Approximate values from a learned model for real and hypothetical materials:

At the ML-r2SCAN shifted to the HSE06 gap level, the strontium aluminum vanadium oxide Sr₂AlVO₆ (C2/m) shows a long-wavelength refractive index of 2.30.